# Output of a DFT surrogate for real and hypothetical materials (not calculations)

- LaBO3 (P21/m), N on O's site: ML-DD-RSH-CAM (remark: further charges may be stable) transition level ε(1+/0) measured from the VBM 2.43 eV
- Pt₃Sn(111)–CaSnO₃(001) interface: ML-r²SCAN+rVV10 with HSE06 band edges Schottky barrier Φn 1.31 eV
- MgS0.875Te0.125/Al0.875Ga0.125P0.6875Sb0.3125 on InP(001): ML-HSE06 + spin-orbit coupling (remark: this method failed a lab check) ΔEv (MgS₀.₈₇₅Te₀.₁₂₅ relative to Al₀.₈₇₅Ga₀.₁₂₅P₀.₆₈₇₅Sb₀.₃₁₂₅) -1.56 eV
- Rb₂TlPaF₈ (I-4m2): ML-r2SCAN estimated band-gap energy 3.74 eV
- Er(ClO₄)₃·H₂O (P-1): ML-r²SCAN, quasi-harmonic to first order r²SCAN orientation-averaged coefficient of linear thermal expansion at 300 K 22.6 ppm/K
- ZnSiAsP (I2₁2₁2₁), neutral Zn-site vacancy, Zn-rich conditions: ML-r2SCAN formation energy E_f 2.99 eV
- amorphous germanium-silicon-arsenic (27 at.% Ge, 47 at.% Si and 26 at.% As): ML-r²SCAN+D3 (remark: a learned potential made the glass) energy of formation -0.27 eV/atom
- ErSI (Pmmn): ML-r²SCAN+rVV10 (remark: without LO-TO splitting) highest phonon wavenumber at q = 0 (without LO–TO splitting) 306 1/cm
- F-43m SiC(111)B on R-3m Ba3Nb2O8(0001): ML-r²SCAN+rVV10 with HSE06 band edges ΔEv (SiC relative to Ba₃Nb₂O₈) 3.92 eV
- amorphous gallium-germanium-antimony-selenium (10 at.% Ga, 7 at.% Ge, 25 at.% Sb and 58 at.% Se): ML-HSE06 (remark: a learned potential made the glass) estimated bandgap without tail states 2.00 eV
- Cs2As2S6 (Immm): ML-HSE06 optical permittivity ε_opt 3.81
- Ba₆Be₄Sb₂Te₉Se₄ (Fd-3m): ML-r2SCAN average lattice thermal conductivity κL at 300 K without isotope scattering (Boltzmann transport equation, r2SCAN) 0.63 W m-1 K-1
- junction between BaSn₀.₅Ge₀.₅O₃ and PbZrO₃, (001) orientation, at the in-plane lattice constant of BaZrO₃: an ML model of a dielectric-dependent hybrid + spin-orbit coupling (remark: this method failed a lab check) ΔEv (BaSn₀.₅Ge₀.₅O₃ relative to PbZrO₃) -0.64 eV
- BaNi2Si (R-3m), (10-14) surface: ML-r2SCAN E_vac − EF 2.89 eV
- ScRhSi (Pnma): ML-r²SCAN+rVV10 bulk modulus B0 163 GPa
- Y₁₂Ti₃Cu₈Te₁₀Se₂₀ (Cmcm): ML-r²SCAN+rVV10 bulk modulus B0 55 GPa
- a-SiO₂/(Be,Ga)Ox/a-HfO₂ (Be:Ga = 50:50 in the interlayer): ML-r2SCAN (remark: a learned potential made the glass; this method failed a lab check; the HfO2 is largely crystalline) threshold voltage shift 0.127 V
- Cr(110) contact to single-layer TiS₃: ML-r²SCAN+rVV10 with HSE06 band edges (remark: this method failed a lab check) Schottky barrier Φn -0.05 eV
- CdSnSbP (I212121): ML-r²SCAN+rVV10 (remark: without LO-TO splitting) highest phonon wavenumber at q = 0 (without LO–TO splitting) 312 1/cm
- Rb₆SeCl₄(01-12) surface (R-3c): ML-r²SCAN+rVV10 surface energy σ 0.26 J/m^2
- C₁₄H₈O₃ (C2/c): ML-r²SCANh static dielectric constant ε0 4.17
- Sc₂Pd₃Ga₂(111) surface (C2/m): ML-r2SCAN E_vac − EF 3.82 eV
- Ti₃Co₂Ir (P4/mmm): ML-r2SCAN bulk modulus B0 187 GPa
- VSe₂ contact to single-layer GaTe: ML-r²SCAN+rVV10 unrelaxed interfacial cleavage energy 0.26 J/m^2
- U₃Zn₄Co₃Ni₆ (P-1): ML-r2SCAN formation enthalpy -0.18 eV/atom
- MoSe₂(0001) [P6₃/mmc] with a RbTmS₂(0001) [R-3m] overlayer: ML-r²SCAN+rVV10 (remark: this method failed a lab check) interfacial work of separation 0.25 J/m^2
- Mg₃Re₃OsAu₂(102) surface (P4₃22): ML-r2SCAN surface energy σ 1.81 J/m^2
- RhSi₃P₃ (P2₁): ML-r2SCAN conduction-band effective mass 0.58 m₀
- junction between Sr₀.₅Pb₀.₅TiO₃ and K₀.₅Ag₀.₅NbO₃, (001) orientation, at the in-plane lattice constant of AgTaO₃: an ML model of a dielectric-dependent hybrid + spin-orbit coupling (remark: this method failed a lab check) ΔEc (K₀.₅Ag₀.₅NbO₃ relative to Sr₀.₅Pb₀.₅TiO₃) -0.60 eV
- amorphous tungsten-titanium-nitrogen (60 at.% W, 35 at.% Ti and 5 at.% N): ML-r2SCAN (remark: a learned potential made the glass; the modulus is about 15% above a fully relaxed glass's) Young's modulus 170 GPa
- Ni₂Sn₃Rh₃ (P-6m2): ML-r2SCAN Drude plasma energy ħΩ_p 3.74 eV
- LaPd2Rh3 (P-1): ML-r2SCAN estimated band-gap energy 0.00 eV